Surrogate-model predictions

Calculations on Ca on Ga's site next to interstitial Co in zinc-blende GaP (space group F-43m) with estimated hybrid DFT (HSE06) yield a pair binding energy for EF at midgap (isolated defects minus complex) of 0.63 eV.
Calculations on a Ga_i-Ga_i pair in wurtzite GaN (space group P63mc) with estimated hybrid DFT (HSE06) yield a pair binding energy for (Ga_i-Ga_i)⁺² from Ga_i⁺¹ + Ga_i⁺¹ (isolated defects minus complex) of 0.58 eV.
With estimated hybrid DFT (HSE06), we obtain for a S_Si-Fe_i pair in diamond cubic Si a pair binding energy for EF at midgap (isolated defects minus complex) of 0.57 eV.
Calculations on K on La's site next to Ti on La's site in rhombohedral LaAlO3 (space group R-3c) with ML-predicted hybrid DFT (HSE06) yield a pair binding energy for neutral defects (isolated defects minus complex) of 3.42 eV.
With ML-predicted hybrid DFT (HSE06), we obtain for Si on Al's site next to interstitial Cr in wurtzite AlN (space group P63mc) a pair binding energy for (Si_Al-Cr_i)⁰ from Si_Al⁺¹ + Cr_i⁻¹ (isolated defects minus complex) of 1.17 eV.
Calculations on a Ga_Si-Se_O pair in alpha-quartz SiO2 with ML-predicted hybrid DFT (HSE06) yield a pair binding energy for neutral defects (isolated defects minus complex) of 2.3 eV.
With ML-predicted hybrid DFT (HSE06), we obtain for a C_W-Ni_i pair in 2H-WS2 (space group P63/mmc) a pair binding energy for EF at midgap (isolated defects minus complex) of 1.33 eV.
Calculations on a F_O-Li_Sn pair in cassiterite (SnO2) with surrogate hybrid DFT (HSE06) yield a pair binding energy for (F_O-Li_Sn)⁻² from F_O⁺¹ + Li_Sn⁻³ (isolated defects minus complex) of 2.03 eV.
Calculations on a Mg_Al-Li_i pair in sapphire (Al2O3) with ML-predicted hybrid DFT (HSE06) yield a pair binding energy for (Mg_Al-Li_i)⁻² from Mg_Al⁻¹ + Li_i⁻¹ (isolated defects minus complex) of -0.08 eV.
Calculations on Nb on Mg's site next to Zr on Mg's site in MgO (space group Fm-3m) with ML-predicted hybrid DFT (HSE06) yield a pair binding energy for (Nb_Mg-Zr_Mg)⁰ from Nb_Mg⁰ + Zr_Mg⁰ (isolated defects minus complex) of 0.8 eV.
With ML-hybrid DFT (HSE06), we obtain for an Al_Zn-Co_i pair in InGaZnO4 (space group P2/m) (alloy in an ordered configuration) a pair binding energy for (Al_Zn-Co_i)⁺² from Al_Zn⁺¹ + Co_i⁺¹ (isolated defects minus complex) of -0.45 eV.
Calculations on Sb on Ge's site next to interstitial Fe in diamond-cubic Ge (space group Fd-3m) with ML-predicted hybrid DFT (HSE06) yield a pair binding energy for (Sb_Ge-Fe_i)⁺¹ from Sb_Ge⁺¹ + Fe_i⁰ (isolated defects minus complex) of 0.02 eV.